{"formula": "rhombohedral InRhF6", "sg": "#148", "case": "V_F", "xc": "ML-DD-RSH-CAM", "remark": "further charges may be stable", "ε(0/1-) − E_v [eV]": 6.1}
{"formula": "La2Pr2C3", "sg": "P321", "case": "carriers: holes", "xc": "ML-HSE06 with spin-orbit coupling where it matters, averaged at 300 K, over all directions", "direction-averaged hole mass from HSE06 [m₀]": 0.6}